(01-12) KPaN2 surface (No. 166) by ML-r2SCAN+rVV10 -> ionization energy 2.78 eV
(201) Cu2Sn3O8 surface (No. 14) by ML-r²SCAN -> ionization energy 6.46 eV
SrZr5O11 (P21/c), (10-2) surface by ML-r²SCAN -> ionization energy 6.36 eV
(110) CaGeS2 surface (No. 31) by ML-r2SCAN+rVV10 -> ionization energy 4.62 eV
(11-20) Sr3HfTi2O9 surface (No. 164) by ML-r²SCAN -> ionization energy 6.41 eV
Y8Sc23CrO48 (P2), (101) surface by ML-r²SCAN -> ionization energy 4.84 eV
RbK3In2I6 (C2/m), (131) surface by ML-r2SCAN+rVV10 -> ionization energy 5.05 eV
Hg3BeSe4 (I-42m), (001) surface by ML-r²SCAN -> ionization energy 5.51 eV
(001) RbAg2TaTe4 surface (No. 121) by ML-r2SCAN+rVV10 -> ionization energy 4.95 eV
(11-20) Zn3Ga2S6 surface (No. 160) by ML-r²SCAN -> ionization energy 6.05 eV
(111) Ag5PSe4Cl2 surface (No. 38) by ML-r²SCAN -> ionization energy 5.71 eV
(100) Ag8SiSe6 surface (No. 31) by ML-r²SCAN -> ionization energy 5.40 eV